ML estimates (not calculations)

We ran ML-DFT-r2SCAN on tetragonal Ga1 N1 Nd2 O3 [I4mm] and found that its largest electromechanical coupling k_t² is 4.1 %. We ran ML-r²SCAN+U and PBEsol+U on Sr3FeMoS7 [C2] and found that its largest electromechanical coupling k_t² is 4.0 %. We ran ML-DFT-r2SCAN on trigonal Ag9 Cu4 O18 Sb3 Zn2 [P3₁12] and found that its largest electromechanical coupling k_t² is 0.0 %. We ran ML-r²SCAN+rVV10 and r²SCAN on monoclinic Ag1 Al1 Mg1 Se3 [Cm] and found that its largest electromechanical coupling k_t² is 1.2 %. When tetragonal Hg5 S4 Se1 [I4̄m2] is calculated with ML-DFT-r2SCAN, the largest electromechanical coupling k_t² is 1.5 %. We ran ML-r²SCAN+U and HSE06 on tetragonal Ge1 O6 Sc1 Ta1 [P4₂nm] and found that its largest electromechanical coupling k_t² is 1.3 %. When trigonal Ca3 Ga3 Ge2 Nb1 O14 [P321] is calculated with ML-DFT-r2SCAN, the largest electromechanical coupling k_t² is 0.4 %. When triclinic C1 Ni1 O5 [P1] is calculated with ML-r²SCAN+U+rVV10 and HSE06, the largest electromechanical coupling k_t² is 11.1 %. When SrSnSi3O9 [P-6c2] is calculated with ML-DFT-r2SCAN, the largest electromechanical coupling k_t² is 0.1 %. When triclinic Ba2 S5 Sb1 Sc1 [P1] is calculated with ML-DFT-r2SCAN, the largest electromechanical coupling k_t² is 4.4 %. When triclinic Ag7 Al3 As5 B3 S14 [P1] is calculated with ML-DFT-r2SCAN, the largest electromechanical coupling k_t² is 1.5 %. When SrAg2SiSe3O [P1] is calculated with ML-r²SCAN+rVV10 and r²SCAN, the largest electromechanical coupling k_t² is 1.9 %. We ran ML-DFT-r2SCAN on cubic O3 Pb2 Rb2 [I2₁3] and found that its largest electromechanical coupling k_t² is 0.0 %. We ran ML-DFT-r2SCAN on monoclinic potassium lanthanum tetraphosphate [P2₁] and found that its largest electromechanical coupling k_t² is 1.4 %. When CrGeNbO6 [P42nm] is calculated with ML-r²SCAN+U and HSE06, the largest electromechanical coupling k_t² is 1.2 %. We ran ML-r²SCAN+rVV10 and r²SCAN on triclinic Al1 In1 Se3 Te1 Zn1 [P1] and found that its largest electromechanical coupling k_t² is 0.7 %.